{"formula": "Zr3VRu2", "sg": "P4/mmm", "xc": "ML-r2SCAN meta-GGA", "σ_abs/V for a small spherical nanoparticle in water at λ = 400–700 nm [μm²/μm³]": 11.4}
{"formula": "Al1 Ga1 Pt4 Sc2", "sg": "P4/mmm, tetragonal", "xc": "ML-r2SCAN meta-GGA", "σ_abs/V for a small spherical nanoparticle in water at λ = 400–700 nm [μm²/μm³]": 20.8}
{"formula": "Ni18 P12 Sc2 Y1", "sg": "P-6m2, hexagonal", "xc": "ML-r2SCAN meta-GGA", "σ_abs/V for a small spherical nanoparticle in water at λ = 400–700 nm [μm²/μm³]": 15.7}
{"formula": "Hf3SiSe3", "sg": "C2/m", "xc": "ML-r2SCAN meta-GGA", "σ_abs/V for a small spherical nanoparticle in water at λ = 400–700 nm [μm²/μm³]": 13.5}
{"formula": "La3SCl3", "sg": "I4132", "xc": "ML-r2SCAN+rVV10", "σ_abs/V for a small spherical nanoparticle in water at λ = 400–700 nm [μm²/μm³]": 38.0}
{"formula": "Al2 Cu5 Rh1", "sg": "Pm, monoclinic", "xc": "ML-r2SCAN meta-GGA", "σ_abs/V for a small spherical nanoparticle in water at λ = 400–700 nm [μm²/μm³]": 21.0}
{"formula": "Ga1 Ge5 Y6", "sg": "Amm2, orthorhombic", "xc": "ML-r2SCAN meta-GGA", "σ_abs/V for a small spherical nanoparticle in water at λ = 400–700 nm [μm²/μm³]": 13.2}
{"formula": "As2 Ga1 La1", "sg": "C222_1, orthorhombic", "xc": "ML-r2SCAN+rVV10", "σ_abs/V for a small spherical nanoparticle in water at λ = 400–700 nm [μm²/μm³]": 9.2}